LiCaSiO3(OH) (P21) was studied in ML-r2SCANh, where its total (electronic + ionic) dielectric constant equals 8.0.
Within ML-DFT (r2SCAN), amorphous La66Zr34 oxynitride with 27% N (remark: a learned potential made the glass) is found to have a static dielectric constant of 27.0.
rhombohedral ordered Sn0.9375Ge0.0625S2 (R-3m, #166) was studied in ML-r2SCANh, where its estimated band gap Eg equals 1.93 eV.
Within ML-r2SCAN+rVV10, Ru(0001) on GaN(11−20) (wurtzite structure) (remark: this method failed a lab check) is found to have a separation work of 2.46 J m⁻².
amorphous In0.12Zn0.07Te0.81 was studied in ML-r2SCAN with HSE06's shift (remark: a learned potential made the glass; this method failed a lab check), where its estimated Eg (Tauc) equals 0.68 eV.
Within ML-DFT (r2SCAN), Ac8YTmN10 (C2) is found to have a hole effective mass of 0.78 mₑ.
Within ML-r2SCAN+rVV10 with HSE06 band edges, an iridium(111) contact to gallium(II) sulfide (0001) (remark: this method failed a lab check) is found to have a ΦBn of 0.74 eV.
Se vacancy in Mg8Ge4Te5Se7 (P-1) was studied in ML-hybrid DFT (HSE06) (remark: further charges may be stable), where its (0/-) defect level above the top of the valence band equals 0.98 eV.